{"compound": "(SrO)0.544(Al2O3)0.183(MgO)0.213(TiO2)0.059 glass", "method": "ML-hybrid DFT (HSE06)", "remark": "a learned potential made the glass", "estimated energy gap including band tails [eV]": 4.6}
{"compound": "Ge23Sb9S68 glass (at.%)", "method": "ML-r²SCAN+D3", "remark": "a learned potential made the glass", "estimated energy gap excluding band tails [eV]": 2.3}
{"compound": "amorphous SiYTiAlOxNy (Si:Y:Ti:Al = 78:12:6:4, O:N = 95:5)", "method": "ML-DFT (r2SCAN)", "remark": "a learned potential made the glass", "estimated energy gap including band tails [eV]": 3.1}
{"compound": "amorphous Si21As11Te38S30", "method": "ML-hybrid DFT (HSE06)", "remark": "a learned potential made the glass", "estimated energy gap excluding band tails [eV]": 2.0}
{"compound": "amorphous Sr56Si40Al4 oxide", "method": "ML-hybrid DFT (HSE06)", "remark": "a learned potential made the glass", "estimated energy gap including band tails [eV]": 5.1}
{"compound": "amorphous Sb66Al34 oxynitride with 36% N", "method": "ML-hybrid DFT (HSE06)", "remark": "a learned potential made the glass", "estimated energy gap including band tails [eV]": 2.8}
{"compound": "Ge49Sb10Te41 glass (at.%)", "method": "ML-hybrid DFT (HSE06)", "remark": "a learned potential made the glass", "estimated energy gap excluding band tails [eV]": 1.2}
{"compound": "amorphous Ta36Si34Al30 oxynitride with 12% N", "method": "ML-hybrid DFT (HSE06)", "remark": "a learned potential made the glass", "estimated energy gap including band tails [eV]": 4.0}
{"compound": "amorphous SiLaAlOxNy (Si:La:Al = 87:9:4, O:N = 62:38)", "method": "ML-DFT (r2SCAN)", "remark": "a learned potential made the glass", "estimated energy gap including band tails [eV]": 3.3}
{"compound": "amorphous Si66Al34 oxynitride with 20% N", "method": "ML-DFT (r2SCAN)", "remark": "a learned potential made the glass", "estimated energy gap including band tails [eV]": 3.9}
{"compound": "Ge0.46Al0.43Sc0.11O0.995N0.49 glass", "method": "ML-hybrid DFT (HSE06)", "remark": "a learned potential made the glass", "estimated energy gap including band tails [eV]": 3.8}
{"compound": "Mg0.55Si0.37Ti0.08O1.344N0.071 glass", "method": "ML-DFT (r2SCAN)", "remark": "a learned potential made the glass", "estimated energy gap including band tails [eV]": 3.1}
{"compound": "amorphous Ta61Si21Mg12Ti6 oxynitride with 23% N", "method": "ML-hybrid DFT (HSE06)", "remark": "a learned potential made the glass", "estimated energy gap including band tails [eV]": 3.5}
{"compound": "amorphous As37Si10Se53", "method": "ML-r²SCAN+D3", "remark": "a learned potential made the glass", "estimated energy gap excluding band tails [eV]": 1.8}
{"compound": "Ga64Ge8As8Se20 glass (at.%)", "method": "ML-r²SCAN+D3", "remark": "a learned potential made the glass", "estimated energy gap excluding band tails [eV]": 1.6}
{"compound": "Ge15As33Te32Se20 glass (at.%)", "method": "ML-hybrid DFT (HSE06)", "remark": "a learned potential made the glass", "estimated energy gap excluding band tails [eV]": 1.6}
{"compound": "amorphous Mg38Si32Sr30 oxide", "method": "ML-hybrid DFT (HSE06)", "remark": "a learned potential made the glass", "estimated energy gap including band tails [eV]": 5.1}
{"compound": "(SiO2)0.75(Sc2O3)0.125(La2O3)0.125 glass", "method": "ML-hybrid DFT (HSE06)", "remark": "a learned potential made the glass", "estimated energy gap including band tails [eV]": 5.8}
{"compound": "Al9As12Se54S25 glass (at.%)", "method": "ML-hybrid DFT (HSE06)", "remark": "a learned potential made the glass", "estimated energy gap excluding band tails [eV]": 2.2}
{"compound": "La0.57Si0.29Al0.14O1.41N0.157 glass", "method": "ML-hybrid DFT (HSE06)", "remark": "a learned potential made the glass", "estimated energy gap including band tails [eV]": 4.6}
{"compound": "amorphous Al62Ge38 oxynitride with 36% N", "method": "ML-DFT (r2SCAN)", "remark": "a learned potential made the glass", "estimated energy gap including band tails [eV]": 2.9}
{"compound": "(SiO2)0.84(TiO2)0.096(La2O3)0.048(Ta2O5)0.016 glass", "method": "ML-hybrid DFT (HSE06)", "remark": "a learned potential made the glass", "estimated energy gap including band tails [eV]": 5.1}
{"compound": "La0.41Si0.35Al0.24O1.482N0.129 glass", "method": "ML-DFT (r2SCAN)", "remark": "a learned potential made the glass", "estimated energy gap including band tails [eV]": 3.8}
{"compound": "Mg0.5Si0.27Ta0.23O1.215N0.267 glass", "method": "ML-hybrid DFT (HSE06)", "remark": "a learned potential made the glass", "estimated energy gap including band tails [eV]": 4.2}
{"compound": "Se47S53 glass (at.%)", "method": "ML-r²SCAN+D3", "remark": "a learned potential made the glass", "estimated energy gap excluding band tails [eV]": 2.0}
{"compound": "amorphous Sb30Ge18Ga14Te33Se5", "method": "ML-r²SCAN+D3", "remark": "a learned potential made the glass", "estimated energy gap excluding band tails [eV]": 1.1}
{"compound": "Si0.57Al0.37Sr0.06O1.212N0.362 glass", "method": "ML-DFT (r2SCAN)", "remark": "a learned potential made the glass", "estimated energy gap including band tails [eV]": 3.7}
{"compound": "P0.83Al0.17O1.695N0.424 glass", "method": "ML-DFT (r2SCAN)", "remark": "a learned potential made the glass", "estimated energy gap including band tails [eV]": 4.0}
{"compound": "amorphous Mo57Mg31Ti12 oxide", "method": "ML-DFT (r2SCAN)", "remark": "a learned potential made the glass", "estimated energy gap including band tails [eV]": 2.9}
{"compound": "Ta21Ge9As20Se50 glass (at.%)", "method": "ML-r²SCAN+D3", "remark": "a learned potential made the glass", "estimated energy gap excluding band tails [eV]": 1.7}
{"compound": "Ge7As20Sb15Se58 glass (at.%)", "method": "ML-r²SCAN+D3", "remark": "a learned potential made the glass", "estimated energy gap excluding band tails [eV]": 1.7}
{"compound": "Ta0.49Si0.4Y0.11O1.486N0.469 glass", "method": "ML-DFT (r2SCAN)", "remark": "a learned potential made the glass", "estimated energy gap including band tails [eV]": 2.8}